Within ML-r2SCAN+rVV10 with HSE06 band edges, h-YInO<sub>3</sub>(10-10) on a rhombohedral NaErS<sub>2</sub>(0001) substrate (remark: 4f levels left out) is found to have a valence band offset E<sub>v</sub>(YInO<sub>3</sub>) − E<sub>v</sub>(NaErS<sub>2</sub>) of -1.21 eV. orthorhombic Si<sub>2</sub>N<sub>2</sub>O(110) on a trigonal CaMg<sub>2</sub>N<sub>2</sub>(0001) substrate, coincidence cell 2 was studied in ML-r2SCAN+rVV10 with HSE06 band edges, where its valence band offset E<sub>v</sub>(Si<sub>2</sub>N<sub>2</sub>O) − E<sub>v</sub>(CaMg<sub>2</sub>N<sub>2</sub>) equals -1.91 eV. Within ML-r2SCAN+rVV10 with HSE06 band edges, monoclinic B<sub>4</sub>C(010) on a cubic BN(110) substrate is found to have a valence band offset E<sub>v</sub>(B<sub>4</sub>C) − E<sub>v</sub>(BN) of 1.22 eV. cubic NaBr(100) on an orthorhombic MgTe<sub>2</sub>O<sub>5</sub>(001) substrate was studied in ML-r2SCAN+rVV10 with HSE06 band edges, where its valence band offset E<sub>v</sub>(NaBr) − E<sub>v</sub>(MgTe<sub>2</sub>O<sub>5</sub>) equals -1.27 eV.